Rough figures, taken from calculations and perturbed at random

monoclinic Ga2O3, N-on-O substitution and one Be atom in place of a host Ga atom side by side; approximate HSE06 (remark: Be_Ga–N_O(+1) is lower with its parts further apart); charge transition level (+1/-1) below the conduction band minimum: 1.78 eV